Estimates for ideal, clean interfaces

Calculations on a P42/mnm chromium dioxide (110)/Pm-3m Ti3AlN(110) stack with ML-predicted r2SCAN+rVV10 yield a work of separation (WoS) of 5.3 J/m2.

Calculations on a P21/m Ta2Se3(10-1)/P4/nmm indium bismuthide (001) stack with ML-predicted r2SCAN+rVV10 yield a work of separation (WoS) of 0.4 J/m2.

Calculations on P42/mnm ZnF2(110) on Fm-3m CaS(100) with ML-predicted r2SCAN+rVV10 yield a work of separation (WoS) of 0.8 J/m2.

With ML-predicted r2SCAN+rVV10, we obtain for a C2/c tantalum pentoxide (111)/Fm-3m cadmium fluoride (111) stack a work of separation (WoS) of 1.3 J/m2.

Calculations on an I4/mmm TaNi2(112)/C2/m titanium monoxide (20-1) stack with ML-predicted r2SCAN+rVV10 yield a work of separation (WoS) of 3.2 J/m2.

Calculations on Pm-3n Mo3Si(100) on P-6m2 InSe(0001) with ML-predicted r2SCAN+rVV10 (remark: this method failed a lab check: work of separation) yield a work of separation (WoS) of 1.8 J/m2.

Calculations on a Fd-3m PrPt2(100)/I4/mmm Sr3Ti2O7(001) stack with ML-predicted r2SCAN+rVV10 (remark: this method failed a lab check: work of separation) yield a work of separation (WoS) of 1.6 J/m2.

Calculations on P4/mbm Hf3Si2(110) on P-6m2 ZrTe(10-10) with ML-predicted r2SCAN+rVV10 yield a work of separation (WoS) of 2.1 J/m2.

With ML-predicted r2SCAN+rVV10, we obtain for P21/c Pt5Se4(001) on C2/c ZrMo2O8(001) (remark: this method failed a lab check: work of separation) a work of separation (WoS) of 0.4 J/m2.

With ML-predicted r2SCAN+rVV10, we obtain for an I4/mcm thallium indium diselenide (100)/P21/m Zn3Mo2O9(001) stack a work of separation (WoS) of 0.9 J/m2.

Calculations on a Pm-3m ZrIr3(100)/Fd-3m germanium(100) stack with ML-predicted r2SCAN+rVV10 (remark: this method failed a lab check: work of separation) yield a work of separation (WoS) of 4.6 J/m2.

With ML-predicted r2SCAN+rVV10, we obtain for a Fm-3m hafnium carbide (100)/Pm-3m HoHg(100) stack a work of separation (WoS) of 2.5 J/m2.